# Learned estimates of DFT results for materials that may not exist (not simulated directly)

- Y4Bi5As5Rh6 (Ibam): ML-r2SCAN lowest-energy plasmon 16.1 eV
- GdIr3B2 (P6/mmm): ML-r2SCAN lowest-energy plasmon 18.2 eV